Estimates for ideal, clean interfaces

{"compound": "Fddd TiSi2 (010)/R-3m Ge4As2Te7 (0001) interface", "method": "ML-r2SCAN+rVV10", "remark": "this method failed a lab check: work of separation", "separation work [J/m^2]": 0.96}